Estimated by a model fitted to DFT

Calculations on NiB(010) [Cmcm] on top of Ni₂In₃(01-11) [P-3m1] with ML-predicted r2SCAN+rVV10 yield an interfacial work of separation of 2.13 J m⁻².